Machine-learning estimates, not calculations

4H-SiC in P63mc, F on C's site next to Ga on C's site
functional: ML-predicted HSE06
binding energy (positive if they attract) (F_C(+1) + Ga_C(0) → F_C–Ga_C(+1)): 1.83 eV

theta-Al2O3, Be in place of one Al atom beside Ba in place of one Al atom
functional: ML-estimated HSE06
binding energy (positive if they attract) (Ba_Al(0) + Be_Al(-1) → Ba_Al–Be_Al(-1)): 1.06 eV